Surrogate-model predictions

F-43m InP(110) on P-3m1 Ba3MgNb2O9(11-20) by ML-r2SCAN+rVV10 -> interface separation energy 1 J/m2
WSi₂ (101)–Co (0001) interface by ML-r2SCAN+rVV10 (remark: this method has passed no lab check, and failed one on pairs that react) -> work of interfacial separation per unit area 4.2 J/m2
F-43m GaAs(100) on R-3 La4Ti3O12(10-14) by ML-r2SCAN+rVV10 -> interface separation energy 1.2 J/m2
P21/m Ir4Si5(10-1) on Cmcm Nb2B3(010) by ML-r2SCAN+rVV10 -> interface separation energy 3.8 J/m2
oP₁₀-CrB₄ (001)/orthorhombic PtO₂ (100) by ML-r2SCAN+rVV10 (remark: this method failed a lab check: work of separation) -> interface separation energy 4.6 J/m2
Fd-3m Si(111) on I-42m Ag2BaGeS4(100) by ML-r2SCAN+rVV10 -> interface separation energy 1.5 J/m2
Pm-3m TiIr3(100) on Fm-3m Co2MnGe(100) by ML-r2SCAN+rVV10 -> interface separation energy 6.2 J/m2
cubic AuZn (110)/M'-GdTaO₄ (010) by ML-r2SCAN+rVV10 (remark: this method failed a lab check: work of separation) -> interface separation energy 1 J/m2
cubic RuSi (110)/cubic GaN (100) by ML-r2SCAN+rVV10 -> interface separation energy 3.9 J/m2
F-43m AlSb(110) on P21/m Bi2In4S9(001) by ML-r2SCAN+rVV10 -> interface separation energy 0.8 J/m2
hexagonal WN (0001)/L12 Ni₃Si (100) by ML-r2SCAN+rVV10 -> interface separation energy 6.4 J/m2
cubic SrF₂ (111)/rhombohedral SrCN₂ (01-12) by ML-r2SCAN+rVV10 -> interface separation energy 0.5 J/m2
cubic Nb₃Al₂C (110)/cubic SrCl₂ (110) by ML-r2SCAN+rVV10 (remark: this method failed a lab check: work of separation) -> interface separation energy 0.8 J/m2
tetragonal PdHg (111)/orthorhombic FeAl₃Si₂ (001) by ML-r2SCAN+rVV10 -> interface separation energy 3.5 J/m2
anti-ThCr2Si2-type Gd₂BiO₂ (103)/orthorhombic AgCu₂PS₄ (010) by ML-r2SCAN+rVV10 (remark: this method failed a lab check: work of separation) -> interface separation energy 0.8 J/m2
cubic MgRh₂O₄ (100)/brownmillerite Ba₂In₂O₅ (100) by ML-r2SCAN+rVV10 -> interface separation energy 3.8 J/m2
bcc Li (100)/orthorhombic Ca₂Ge (001) by ML-r2SCAN+rVV10 (remark: this method failed a lab check: work of separation) -> interface separation energy 0.9 J/m2
cubic HfO₂ (111)/β-PbF₂ (111) by ML-r2SCAN+rVV10 -> interface separation energy 1.1 J/m2
MAX-phase Zr₂InN (0001)/rhombohedral Bi₂GeTe₄ (0001) by ML-r2SCAN+rVV10 (remark: this method failed a lab check: work of separation) -> interface separation energy 2.3 J/m2
cubic TiN (100)/rhombohedral RbNdS₂ (0001) by ML-r2SCAN+rVV10 (remark: this method failed a lab check: work of separation) -> interface separation energy 0.2 J/m2
P63/mmc Co(10-11) on I4/mmm Ca4P2O(001) by ML-r2SCAN+rVV10 (remark: this method failed a lab check: work of separation) -> interface separation energy 1.8 J/m2
orthorhombic Pd₂B (101)/tetragonal Ti₂N (110) by ML-r2SCAN+rVV10 -> interface separation energy 4.4 J/m2
P-31c Ti3O(0001) on Fd-3m LaNi2(111) by ML-r2SCAN+rVV10 -> interface separation energy 3.1 J/m2
1T-PtTe₂ (0001)/hexagonal Ta₂GaC (0001) by ML-r2SCAN+rVV10 -> interface separation energy 2.2 J/m2